Every entry in this file is a machine-learned estimate of what the listed functional would return, not a calculated or measured result. Some random noise has been added.

This section concerns one Be atom in place of a host Si atom at the interface of CoSi2 (fluorite type) on Si(110) (remark: an idealized interface), whose interfacial dopant segregation energy in ML-predicted r2SCAN is about -2.1 eV.
For Be on the Si sublattice sitting between the HfGe film and the Si(111) surface (remark: an idealized interface), ML-predicted r2SCAN gives the bulk-to-interface segregation energy as about -2.42 eV.
The table lists the ML-predicted r2SCAN bulk-to-interface transfer energy (dopant energy at the best interface site minus that in the semiconductor) for Cl at an interstitial site at the interface of V5Si3 on Ge(001) (remark: an idealized interface) as about -3.1 eV.
Method: ML-predicted r2SCAN; property: minimum segregation energy (interface minus semiconductor interior, at the most favourable site); structure: a single Hf interstitial in the interfacial region of V3Pt/Ge(111) (remark: an idealized interface); value: about -2.5 eV.
